Rough figures, taken from calculations and perturbed at random

approximate HSE06 gives the vacancy-Mg pair (V_Ga–Mg_Ga) in beta-Ga2O3 (remark: Mg_Ga–v_Ga(-3) may not be converged; Mg_Ga–v_Ga can rearrange into a lower defect) a transition level above valence band (-2/-3) of 1.97 eV.
approximate HSE06 gives the Sc-Fe pair (Sc_Ga–Fe_Ga) in alpha-GaN a binding energy (positive if they attract) (Fe_Ga(0) + Sc_Ga(0) → Fe_Ga–Sc_Ga(0)) of -0.14 eV.
approximate r²SCAN gives Ti-vacancy-assisted migration of Ti-site Ga in anatase TiO2 (5- charge state) (remark: The guest and the vacancy have formal charges of one sign, so they may repel, and be kept together only by the definition) a migration barrier (along [0 1 0]) of 1.8 eV.
approximate HSE06 gives the Sr-La pair (Sr_Hf–La_Hf) in m-HfO2 (remark: the host may rearrange around La_Hf–Sr_Hf(0); the host may rearrange around Sr_Hf(0)) a binding energy (positive if they attract) (La_Hf(0) + Sr_Hf(0) → La_Hf–Sr_Hf(0)) of 0.71 eV.
approximate HSE06 predicts that the Li-Cl pair (Li_Zn–Cl_O) in B4 ZnO (remark: a level of Li_Zn(0) may be missing; Li_Zn probably holds its hole too weakly here) has a binding energy (positive if they attract) (Fermi level at the valence band's top) of 1.14 eV.
approximate HSE06 gives an O-on-C substitution in zinc-blende SiC a transition level above valence band (+2/+1) of 2.29 eV.
approximate HSE06 gives the C-As pair (C_O–As_Si) in alpha-quartz SiO2 in P3221 (remark: As_Si–C_O(+4) may not be converged; As_Si–C_O can rearrange into a lower defect; the host may rearrange around As_Si–C_O(+2); the host may rearrange around As_Si–C_O(+4)) a transition level above valence band (+4/+2) of 1.04 eV.
approximate HSE06 predicts that the Ni-Zn pair (Ni_i–Zn_Si) in diamond cubic Si in Fd-3m has a binding energy (positive if they attract) (Zn_Si(-1) + Ni_i(0) → Zn_Si–Ni_i(-1)) of 0.7 eV.
approximate r²SCAN gives H interstitial migration in fcc Ag a migration barrier (in all three dimensions) of 0.54 eV.
approximate HSE06 predicts that Ag on Cd's site next to Ga on Cd's site in zinc-blende CdTe in F-43m has a binding energy (positive if they attract) (between neutral defects) of 1.74 eV.
approximate HSE06 gives C on O's site next to Hf on In's site in bixbyite In2O3 in Ia-3 (remark: the host may rearrange around C_O–Hf_In(+5); C_O–Hf_In(+5) may not be converged; C_O–Hf_In(+2) has rearranged away from the named sites) a transition level above valence band (+5/+2) of 1.95 eV.
approximate HSE06 predicts that the Ge-B pair (Ge_Al–B_Al) in 2H-AlN has a transition level below conduction band (+1/-1) of 0.62 eV.
approximate HSE06 gives the Si-Al pair (Si_Y–Al_Y) in cubic Y2O3 a transition level above valence band (+1/-1) of 5.4 eV.
approximate HSE06 gives the H-vacancy pair (H_i–V_Zr) in HfZrO4 in Pc (compositionally ordered alloy) (remark: v_Zr–H_i(-5) may not be converged) a transition level above valence band (-3/-5) of 4.92 eV.
approximate r²SCAN predicts that In interstitial migration in corundum Al2O3 (1+ charge state) has a migration barrier (along [0 0 1]) of 1.33 eV.
approximate r²SCAN gives Al interstitial migration in bulk 2H-WSe2 (1+ charge state) a migration barrier (within the (0 0 1) plane) of 1.46 eV.
approximate HSE06 predicts that Ni interstitial migration in monoclinic ZrO2 (2+ charge state) (remark: At the highest saddle the closed shell isn't the lowest electronic state; If the spin changes on the way, to 2 unpaired electrons, the barrier in r2SCAN could be as low as 3.06 eV; If the spin changes on the way, to 2 unpaired electrons, the barrier in HSE06 could be as low as 2.79 eV) has a migration barrier (within the (1 0 0) plane) of 3.85 eV.
approximate HSE06 predicts that Ge interstitial migration in orthorhombic YF3 (neutral charge state) has a migration barrier (along [0 1 0]) of 0.72 eV.
approximate r²SCAN gives Ta-vacancy-assisted migration of Ta-site Au in bcc Ta a migration barrier (in all three dimensions) of 0.9 eV.
approximate HSE06 predicts that Zn on Ga's site next to a vacancy of In in CuAu-I ordered InGaAs2 in P-4m2 (an ordered alloy) (remark: Zn_Ga–v_In(0) can rearrange into a lower defect; the host may rearrange around Zn_Ga–v_In(0); v_In can rearrange into a lower defect) has a binding energy (positive if they attract) (Zn_Ga(-1) + v_In(0) + h⁺ → Zn_Ga–v_In(0)) of 0.61 eV.
approximate HSE06 predicts that the La-La pair (La_Hf–La_Hf) in hafnon (HfSiO4) has a transition level below conduction band (+1/0) of 6.6 eV.
approximate r²SCAN gives Pd interstitial migration in diamond-cubic C (neutral charge state) a migration barrier (in all three dimensions) of 3.88 eV.
approximate HSE06 gives the B-Al pair (B_N–Al_B) in h-BN (remark: Al_B–B_N(+3) may not be converged; B_N(+1) may not be converged) a binding energy (positive if they attract) (Al_B(0) + B_N(+1) + 2 h⁺ → Al_B–B_N(+3)) of 3.16 eV.
approximate HSE06 gives Sr on La's site next to Sr on La's site in rhombohedral LaAlO3 in R-3c a binding energy (positive if they attract) (between neutral defects) of -0.18 eV.
approximate HSE06 gives the N–vacancy pair (V_Ge–N_Ge) in diamond-cubic Ge in Fd-3m a binding energy (positive if they attract) (N_Ge(-1) + v_Ge(-2) → N_Ge–v_Ge(-3)) of 1.25 eV.
approximate HSE06 predicts that B on Mg's site next to Ga on Mg's site in MgO in Fm-3m (remark: B_Mg–Ga_Mg(-2) has rearranged away from the named sites; B_Mg–Ga_Mg(-3) has rearranged away from the named sites; the host may rearrange around B_Mg–Ga_Mg(-3); some electrons of B_Mg–Ga_Mg(-3) may be the host's own) has a transition level above valence band (-2/-3) of 6.51 eV.
approximate HSE06 gives F on O's site next to Hf on La's site in hexagonal La2O3 in P-3m1 a transition level above valence band (+1/-1) of 4.65 eV.
approximate HSE06 predicts that the Mg-Ga pair (Mg_Ga–Ga_As) in zinc-blende GaAs in F-43m has a transition level above valence band (-1/-2) of 1.68 eV.
approximate HSE06 predicts that the vacancy-Li pair (V_O–Li_Zn) in InGaZnO4 in P2/m (compositionally ordered alloy) has a transition level above valence band (+1/-1) of 2.87 eV.
approximate HSE06 gives Sn migration by the interstitial mechanism in AlAs in F-43m (zinc-blende, charge +2) a migration barrier (in all three dimensions) of 1.13 eV.